Approximate values from a learned model for real and hypothetical materials

ML-r2SCAN+rVV10 run on amorphous Ta64N36 oxide (remark: a learned potential made the glass) finished: density = 6.39 g/cm³
ML-r²SCAN run on F6 Ga1 Mg1 Rb1 in Imma, (121) surface finished: surface energy = 0.66 J/m2
ML-r²SCAN run on Al2 Sb1 Zr5 in I4/mcm finished: plasma frequency = 2.36 eV
ML-HSE06 run on As5 Rh5 Ta4 in I-4, arsenic vacancy (VAs) (remark: further charges may be stable) finished: transition level above valence band (0/-1) = 1.08 eV